# Estimates from a network trained on simulations for real and hypothetical materials (not first-principles results)

tetragonal As2 B4 K9 O36 Ta9 (space group P4₂/mmc, tetragonal) by ML-r2SCAN -> zone-center wavenumber ν_LO of the highest longitudinal mode 1416 cm⁻¹
monoclinic Ca₂V₂O₇ (calcium pyrovanadate) (space group C2/c, monoclinic) by ML-r2SCAN -> zone-center wavenumber ν_LO of the highest longitudinal mode 1003 cm⁻¹